Please note that all values here are machine-learned estimates of the indicated method's results, not actual calculations or measurements. Some random noise has been added.

The table lists the surrogate r2SCAN segregation energy (dopant energy at the best interface site minus that inside the semiconductor) for an interface between Mo2B (relaxed from COD 1511240) and Si(001) containing Hf at an interstitial site (remark: an idealized interface) as about -2.5 eV.
Estimated separation energy per unit area (after relaxation, impurity kept on the side that minimizes the energy) for the Al3Sc(111)/Zr-ended ZrB2(0001) (aluminium diboride structure) interface with Ti impurities at 8.9e14 cm⁻² (remark: this method has passed no lab check, and failed one on pairs that react) (surrogate r2SCAN+rVV10): 3.4 J/m².
If surrogate HSE06 is used for the nearest-neighbour configuration of a single Br atom replacing Si and Br on the Si sublattice in silicon, the resulting pair binding energy (neutral charge states, negative if unbound) is 2.9 eV.
Our surrogate r2SCAN estimate of the relaxed work of adhesion for Na(110) deposited over 0.78 ML of Cl on TiO2-ended cubic perovskite-type SrTiO3(001) (remark: not checked against measurements) is 1.61 J/m².
